formula, symmetry, case, method, remark, result
MgS0.3125Te0.6875/Zn0.3125Mg0.6875Se0.3125Te0.6875 on InAs(110), -, -, ML-HSE06+SOC, this method failed a lab check, conduction-band offset (Zn0.3125Mg0.6875Se0.3125Te0.6875 minus MgS0.3125Te0.6875) -0.11 eV
Tl2Na2(Te4O10)(TeO3)2, Fdd2, -, ML-DFT (r2SCAN), -, shear modulus μ 22.8 GPa
Zr5Sc2O13, P-1, -, ML-DFT (r2SCAN), without LO-TO splitting, highest-frequency Γ mode without LO–TO splitting 761 cm⁻¹
Zn2K4PoSe, I41/amd, "neutral selenium monovacancy, selenium-rich environment", ML-r²SCAN+rVV10, -, ΔEf 4.49 eV
Co(0001) on SnO2(100) (rutile structure), -, -, ML-r²SCAN+rVV10, this method failed a lab check, ideal work of separation (W_sep) 1.95 J m⁻²
CrTiGe, Pnma, (1 2 1)-oriented surface, ML-RPBE, -, E_ads of OH (RPBE) -1.55 eV
PtTaRu2, I4/mmm, (2 1 3)-oriented surface, ML-DFT (r2SCAN), -, workfunction 4.51 eV
non-crystalline (La2O3)0.264(SiO2)0.471(Ta2O5)0.164(TiO2)0.1, -, -, ML-hybrid DFT (HSE06), a learned potential made the glass, predicted bandgap with tail states 5.02 eV
Pd(001) in contact with CaSnO3(001), -, -, ML-r²SCAN+rVV10 with HSE06 band edges, -, n-SBH 1.25 eV
TlTh, Pm-3m, (2 1 1)-oriented surface, ML-r²SCAN+rVV10, -, E_surf 1.17 J m⁻²
InAs/GaSb0.5625As0.4375 interface grown on InAs0.5P0.5(001), -, -, ML-HSE06+SOC, this method failed a lab check, valence-band offset (InAs minus GaAs0.4375Sb0.5625) -0.37 eV
K2Na4Co2O5, P42/mnm, -, ML-r²SCAN+U and HSE06, -, optical permittivity ε_opt 2.98